ML-r2SCAN predicts that YSi on AlAs(110) has an interfacial energy of -0.23 J m⁻².